Surrogate-model predictions

Crystal, Theory, Remark, Work of separation [J m⁻²]
Fm-3m NdTe(100) deposited on P21/c TaON(11-1), ML-r2SCAN+rVV10, this method failed a lab check: work of separation, 1.24
I4/m Ti5Te4(110) deposited on R-3 MgTiO3(0001), ML-r2SCAN+rVV10, this method failed a lab check: work of separation, 0.58